Surrogate-model predictions

According to ML-predicted HSE, a defect pair of substitutional Sr on the Hf site and substitutional Re on the Hf site in ordered Hf$_{0.5}$Zr$_{0.5}$O$_2$ (space group Pc) (ordered alloy phase) has a binding energy E$_b$ ((Re$_{Hf}$-Sr$_{Hf}$)[-3] formed from Re$_{Hf}$[-1] + Sr$_{Hf}$[-2], positive means attraction) of -0.11 eV.
According to estimated HSE, a defect pair of substitutional Zr on the Mg site and substitutional Cl on the O site in magnesium oxide (MgO) has a binding energy E$_b$ ((Cl$_{O}$-Zr$_{Mg}$)[+3] formed from Cl$_{O}$[+1] + Zr$_{Mg}$[+2], positive means attraction) of -1.03 eV.
According to ML-HSE, a defect pair of the vanadium interstitial and the F interstitial in Si has a binding energy E$_b$ ((F$_{i}$-vanadium$_{i}$)[+1] formed from F$_{i}$[+1] + vanadium$_{i}$[0], positive means attraction) of 1.35 eV.
According to ML-r²SCAN, Fe migration by the interstitial mechanism in SnO2 (space group P42/mnm) (rutile, charge 0) has a migration barrier of 0.38 eV.
According to ML-estimated HSE, a defect pair of the Ni interstitial and substitutional C on the S site in 2H-MoS$_2$ (space group P6$_3$/mmc) (remark: shallow levels aren't counted) has an acceptor ionization energy (-1/0) of 0.96 eV.
At the ML-HSE level, a defect pair of the C interstitial and substitutional Mo on the Ga site in beta-Ga$_2$O$_3$ (space group C2/m) (remark: shallow levels aren't counted) shows a charge-state transition level (+2/+3) under the CBM of 2.4 eV.
At the surrogate HSE level, a defect pair of substitutional Mo on the Ga site and substitutional C on the P site in gallium phosphide (GaP) (remark: shallow levels aren't counted) shows a charge-state transition level (0/+1) referenced to the VBM of 0.74 eV.
According to ML-HSE, C on O's site next to Li on Sn's site in alpha-SnO (space group P4/nmm) has a binding energy E$_b$ (neutral pair from neutral constituents, positive means attraction) of 0.75 eV.